# Neural-network predictions for materials that may not exist

When Sr4Ga6CoIr (P63/mmc) is calculated with ML-r2SCAN meta-GGA, the density is 6.5 g/cm^3. We ran ML-r2SCAN meta-GGA on MnBe3Fe7B2 (I4mm) and found that its density is 6.5 g/cm^3. We ran ML-r2SCAN meta-GGA on BaSeS3 (P31) and found that its density is 3.7 g/cm^3. When Hf2FePd3 (C2/m) is calculated with ML-r2SCAN meta-GGA, the density is 13 g/cm^3. When Bi8FeF6 (P1) is calculated with ML-r2SCAN meta-GGA, the density is 8.3 g/cm^3. When TaTc2Ni (Fm-3m) is calculated with ML-r2SCAN meta-GGA, the density is 13 g/cm^3. We ran ML-r²SCAN+rVV10 on PtCo3S4 (Cm) and found that its density is 6.5 g/cm^3. When CsLiNpSe3 (Cmcm) is calculated with ML-r²SCAN+rVV10, the density is 5.7 g/cm^3. When SrRuPtSn2 (P4/nmm) is calculated with ML-r2SCAN meta-GGA, the density is 9 g/cm^3. We ran ML-r2SCAN meta-GGA on Y4Ga2Te (I-42d) and found that its density is 5.5 g/cm^3. When SrCuCoSe3 (Cmcm) is calculated with ML-r2SCAN meta-GGA, the density is 5.9 g/cm^3. We ran ML-r2SCAN meta-GGA on TiBBi (Cmcm) and found that its density is 7.9 g/cm^3.